Neural-network predictions for real and hypothetical materials (not first-principles results):

crystal	space group	functional	result
Al5PdMnBa	Imm2, No. 44	ML-DFT-r2SCAN	density of electronic states at εF 0.37 per eV per atom
Ta5Mo4Pt	P4/mmm	ML-DFT-r2SCAN	CIELAB lightness L* 80